ML estimates:

compound	space group	system	functional	result
Ag7RhBr12	R-3	-	ML-HSE06	predicted bandgap 0.0 eV
monoclinic Ba2Se3(10-1) surface	C2/m	from the bulk band edges	ML-HSE06	ionisation energy 4.9 eV
ZnAl2Si2	P-3m1	-	ML-r2SCAN	plasma energy ħω_p 3.3 eV
triclinic CaMn5Rh5Se3(110) surface	P-1	-	an ML model of the study of adsorption in HSE06 (starting from r2SCAN's structures)	adsorption energy E_ads of OH calculated with the HSE06 hybrid functional -0.8 eV